# Surrogate-model predictions for real and hypothetical materials (not calculations)

formula, symmetry, functional, bulk modulus [GPa]
Ga₄MnW, "P4/mmm, No. 123", ML-r2SCAN, 117
CaYMg6, Pm-3m, ML-r2SCAN, 36.2